Formula; Space group; Case; Theory; Ionization potential [eV]
CsHf2V3O12(110) slab; P2_13; from the bulk band edges; ML-r2SCAN; 8.8